Note: every value here is a machine-learned estimate of the named method's result; none was calculated or measured. Some random noise has been added.

Density functional theory with ML-estimated HSE06 hybrid DFT puts the interstitial-to-cluster binding energy for an interstitial N atom held at the Mg4V complex in diamond cubic Si (Fd-3m) (remark: all defects neutral) at 2.76 eV.
For Mn on Si's site next to Sb on Ge's site in zinc-blende SiGe (F-43m, an ordered alloy), the ML-estimated HSE06 hybrid DFT binding energy for neutral pair from neutral constituents (isolated defects minus complex) is 1.6 eV.
Here the E_b (neutral defects, positive = bound) for interstitial Na complexed with S substituting for Si in zinc-blende Si0.5Ge0.5 (No. 216, ordered mixed crystal) is given by ML-estimated HSE06 hybrid DFT as 0.7 eV.
The table lists the ML-estimated HSE06 hybrid DFT binding energy (positive if they attract) (between neutral defects) for Bi on Si's site next to interstitial Li in zinc-blende SiGe (F-43m, an ordered alloy) as 0.37 eV.
